Estimates for ideal, clean interfaces

Compound	Theory	Remark	Result
Ir (111) on FeSi-structured RhSi (110)	ML-r2SCAN+rVV10	this method has passed no lab check, and failed one on pairs that react	ideal work of separation (W_sep) 3.89 J/m^2
R-3m Y2C(0001) on Pnma YAlO3(110)	ML-r2SCAN+rVV10	this method failed a lab check: work of separation	separation work 1.55 J/m^2
Pm-3m TiRe (111) on P6/mmm BaAg5 (0001)	ML-r2SCAN+rVV10	-	separation work 2.75 J/m^2
Fm-3m TaN (100) on P21/c Ba2Bi2O5 (100)	ML-r2SCAN+rVV10	this method failed a lab check: work of separation	separation work 1.36 J/m^2
R-3m RbTmO2 (0001) on C2/m MgV2O6 (001)	ML-r2SCAN+rVV10	-	separation work 0.33 J/m^2
P63/mmc BaAgSb(10-10) on P-3m1 PtS2(0001)	ML-r2SCAN+rVV10	-	separation work 0.78 J/m^2
P63/mmc PdTe(0001) on P63/mmc GaS(0001)	ML-r2SCAN+rVV10	this method failed a lab check: work of separation	separation work 0.56 J/m^2
Ibam SiSe2 (010) on I4/mmm K2UO4 (001)	ML-r2SCAN+rVV10	-	separation work 0.2 J/m^2
P42/mnm Ti2N (110) on P-3m1 La2O3 (0001)	ML-r2SCAN+rVV10	this method failed a lab check: work of separation	separation work 2.1 J/m^2
C2/m TaTe2 (20-1) on P4/mmm MnPt (110)	ML-r2SCAN+rVV10	-	separation work 1.37 J/m^2
P3121 BiPO4 (10-10) on R-3m BaNiF6 (11-20)	ML-r2SCAN+rVV10	-	separation work 0.27 J/m^2
I41/amd Sn (100) on P63mc MoN (10-10)	ML-r2SCAN+rVV10	-	separation work 1.48 J/m^2
P63/mmc Mg (0001) on P-3m1 CaMg2N2 (0001)	ML-r2SCAN+rVV10	this method failed a lab check: work of separation	separation work 0.8 J/m^2
Fm-3m ScS (100) on Fddd TiGe2 (001)	ML-r2SCAN+rVV10	-	separation work 1.47 J/m^2
I4/mmm In(001) on C2/c LuNbO4(22-1)	ML-r2SCAN+rVV10	this method failed a lab check: work of separation	separation work 0.58 J/m^2
R-3m Pt3Te4 (0001) on Pm-3m LaSn3 (111)	ML-r2SCAN+rVV10	-	separation work 0.92 J/m^2
P63/mmc BaAgP (0001) on P4/nmm LaCuOS (101)	ML-r2SCAN+rVV10	-	separation work 0.94 J/m^2
I41/amd Sn (110) on I41/amd ZrSiO4 (100)	ML-r2SCAN+rVV10	this method failed a lab check: work of separation	separation work 0.59 J/m^2
C2/m Ti8Se3 (20-1) on Fm-3m Al (110)	ML-r2SCAN+rVV10	-	separation work 3.52 J/m^2
I41/amd WB (112) on P3121 IrGe4 (10-11)	ML-r2SCAN+rVV10	-	separation work 2.56 J/m^2
R-3m CuAlO2 (01-12) on R-3m GaGeTe (0001)	ML-r2SCAN+rVV10	-	separation work 0.35 J/m^2
P-6m2 MoP (10-11) on C2/c MgGeO3 (110)	ML-r2SCAN+rVV10	this method failed a lab check: work of separation	separation work 1.23 J/m^2
P4/nmm BiOBr (001) on I-4 ZnGa2Se4 (100)	ML-r2SCAN+rVV10	-	separation work 0.17 J/m^2
Fm-3m VH2 (111) on Im-3m V (110)	ML-r2SCAN+rVV10	-	separation work 4.38 J/m^2
F-43m TaRuSb (100) on I-43m Li3NbO4 (100)	ML-r2SCAN+rVV10	-	separation work 0.87 J/m^2
R-3 MgPSe3 (0001) on Pmc21 AlInN2 (010) [wurtzite (10-10)]	ML-r2SCAN+rVV10	-	separation work 0.52 J/m^2
Pnma ZrPtGe (001) on I4/mmm In (110)	ML-r2SCAN+rVV10	-	separation work 2.23 J/m^2
Cmce Ga(100) on R-3m SnSb2Te4(0001)	ML-r2SCAN+rVV10	this method failed a lab check: work of separation	separation work 0.49 J/m^2
Pb(111) on MoN(10−10) (δ-MoN structure)	ML-r2SCAN+rVV10	this method has passed no lab check, and failed one on pairs that react	ideal work of separation (W_sep) 0.98 J/m^2
Pnma Pt2Ge3 (100) on Fd-3m NdMg2 (111)	ML-r2SCAN+rVV10	-	separation work 3.12 J/m^2
Fm-3m Ir2P (100) on I4/mcm W2B (211)	ML-r2SCAN+rVV10	-	separation work 5.89 J/m^2
Pm-3m ErMg(100) on P-3m1 La2O3(01-11)	ML-r2SCAN+rVV10	this method failed a lab check: work of separation	separation work 1.55 J/m^2